Crystal & Space group & System & Functional & Remark & (1+/0) defect level above the top of the valence band [eV] \\
\hline
AgCuInGaTe$_4$ & I$\bar{4}$ & Si$_\text{Ga}$ defect & ML-HSE06 hybrid DFT & further charges may be stable & 1.08 \\
SrTaF$_7$ & P2$_1$/m & La$_\text{Sr}$ defect & ML-HSE06 hybrid DFT & further charges may be stable & 6.69 \\
Tl$_2$AgNbS$_4$ & Fddd & V$_\text{S}$ defect & ML-r2SCAN+rVV10 with HSE06 band edges & further charges may be stable & 0.97 \\
BaGaF$_5$ & P2$_1$2$_1$2$_1$ & Cl$_\text{F}$ defect & ML-r2SCAN with HSE06 band edges & further charges may be stable & 1.91 \\
ordered AlAs$_{0.5}$P$_{0.5}$ & P$\bar{4}$m2 & Si$_\text{Al}$ defect & ML-r2SCAN with HSE06 band edges & further charges may be stable & 1.86 \\
ErMoO4F & P21/c & F on O's site & ML-HSE06 hybrid DFT & further charges may be stable; 4f levels left out & 3.84 \\
TiPbO$_3$ & P2$_1$/m & V$_\text{O}$ defect & ML-HSE06 hybrid DFT & further charges may be stable & 2.76 \\
ordered ZnSe$_{0.5}$S$_{0.5}$ & P3m1 & Se$_\text{Zn}$ defect & ML-r2SCAN+rVV10 with HSE06 band edges & further charges may be stable & 0.64 \\
CdSbP & C2 & Se$_\text{P}$ defect & ML-r2SCAN+rVV10 with HSE06 band edges & further charges may be stable & 0.69 \\
GeAs4Se8 & F-43m & Se on As's site & ML-HSE06 hybrid DFT & further charges may be stable & 0.68 \\
M-LiTa$_3$O$_8$ & - & W$_\text{Ta}$ defect & ML-DD-RSH-CAM & further charges may be stable & 4.27 \\
Ca$_4$TiN$_4$ & P$\bar{1}$ & La$_\text{Ca}$ defect & ML-HSE06 hybrid DFT & further charges may be stable & 2.37 \\
Mg$_2$HgZnSe$_4$ & I$\bar{4}$2m & Fe$_\text{Mg}$ defect & ML-HSE06 hybrid DFT & further charges may be stable & 0.67 \\
ordered CdSe$_{0.2}$S$_{0.8}$ & I$\bar{4}$m2 & Se$_\text{i}$ defect & ML-HSE06 hybrid DFT & further charges may be stable & 0.55 \\
W$_2$O$_3$(PO$_4$)$_2$ & Pnma & vanadium on the W site & ML-HSE06 hybrid DFT & further charges may be stable & 1.26 \\